Machine-learning estimates

When I4/mmm ZrH2(101) on I-42d MgGeP2(110) is calculated with ML-r2SCAN+rVV10 (remark: this method failed a lab check), the work of separation per unit area is 1.5 J/m2.
We ran ML-r2SCAN with HSE06's shift on amorphous Hf0.89Al0.11O1.184N0.507 (remark: a learned potential made the glass; this method failed a lab check) and found that its estimated Tauc band gap is 3.7 eV.
When a nitrogen-for-selenium substitution (N_Se) in AgInP2Se6 (space group P-31c, no. 163) is calculated with ML-r2SCAN+rVV10 with HSE06 band edges (remark: further charges may be stable), the (-1/0) CTL above the VBM is 0.4 eV.
When Sc4AuGa12 (space group Im-3m, no. 229) is calculated with ML-DFT (r2SCAN), the bare plasma frequency ω_pl is 3.9 eV.
When Ca2ScO3 (space group P4/mmm, no. 123) is calculated with ML-DFT (r2SCAN), the bare plasma frequency ω_pl is 3.7 eV.
When amorphous Zr48Al37Y15 oxide is calculated with ML-DFT (r2SCAN) (remark: a learned potential made the glass), the low-frequency dielectric constant is 18.
When the Zn0.75Mg0.25O/Ga0.4375Al0.5625N interface grown on Al0.5Ga0.5N(10−10) is calculated with ML-HSE06 + SOC (remark: this method failed a lab check), the conduction band offset of Al0.5625Ga0.4375N with respect to Mg0.25Zn0.75O is 0.7 eV.
We ran ML-r2SCAN+rVV10 on amorphous Ge18Te65S17 (remark: a learned potential made the glass) and found that its energy of formation is 0.0 eV/atom.
When AgIn5Se8 (space group Pmma) is calculated with ML-r2SCAN+rVV10, the hole eff. mass is 1.1 m_0.
When the (011) surface of Be3SiS5 (space group C2221, no. 20) is calculated with ML-DFT (r2SCAN), the E_vac − E_VBM is 6.6 eV.
We ran ML-DFT (r2SCAN) on a neutral sulfur monovacancy (V_S) in HgMnS2 (space group I-42d, no. 122) (S-rich chemical potentials) and found that its defect formation energy is 2.2 eV.
We ran ML-r2SCAN+rVV10 on monolayer SnO/VSe2 and found that its unrelaxed work of adhesion is 0.2 J/m2.
We ran ML-HSE06 + SOC on the Ga0.9375Al0.0625As/Ga0.75In0.25As interface grown on InAs(001) (remark: this method failed a lab check) and found that its conduction band offset of In0.25Ga0.75As with respect to Al0.0625Ga0.9375As is -0.1 eV.
We ran an ML model of a dielectric-dependent hybrid + SOC on the β-LaScO3/β-Ga0.5Al1.5O3 interface grown on β-Al0.5Ga1.5O3(−201) (remark: this method failed a lab check) and found that its conduction band offset of β-Al1.5Ga0.5O3 with respect to β-LaScO3 is -0.2 eV.
When MoSe2(0001) (P63/mmc) with a Lu2O3(100) (Ia-3) overlayer, lattice match 2 is calculated with ML-r2SCAN+rVV10 (remark: this method failed a lab check), the work of separation per unit area is 0.5 J/m2.
When the Al0.875In0.125As/Ga0.1875Al0.8125As interface grown on Si0.5Ge0.5(001) is calculated with ML-HSE06 + SOC (remark: this method failed a lab check), the valence band offset of In0.125Al0.875As with respect to Al0.8125Ga0.1875As is 0.0 eV.
We ran ML-r2SCAN with HSE06 band edges on a carbon-for-oxygen substitution (C_O) in bismuth sesquioxide (Bi2O3) (space group C2/m, no. 12) (remark: further charges may be stable) and found that its (-1/0) CTL above the VBM is 1.7 eV.
We ran ML-r2SCAN+D4 on NbBi4IrPb2S12 (space group Pc, no. 7) and found that its shear modulus is 20 GPa.
When the (121) surface of Gd6Co2Ga (space group Immm, no. 71) is calculated with ML-DFT (r2SCAN), the E_vac − E_F is 3.2 eV.
When La4Ag3Pt (space group P4/mmm) is calculated with ML-DFT (r2SCAN), the estimated E_g is 0.0 eV.
When amorphous 46.2Lu2O3·42.5Al2O3·11.3SiO2 is calculated with ML-r2SCAN+rVV10 (remark: a learned potential made the glass), the mass density is 6.4 g cm⁻³.
We ran ML-r2SCAN+rVV10 with HSE06 band edges on HoTl(100) (Pm-3m) on Cu2ZnSiS4(010) (Pmn21) (remark: this method failed a lab check; 4f levels left out) and found that its Schottky barrier height for electrons is 1.3 eV.
When monolayer ZrNCl on 1T-TaSe2 is calculated with ML-r2SCAN+rVV10 with HSE06 band edges (remark: this method failed a lab check), the Schottky barrier height for electrons is 0.4 eV.
We ran ML-DFT (r2SCAN) on Na4Au2SbP (space group Amm2) and found that its estimated E_g is 0.6 eV.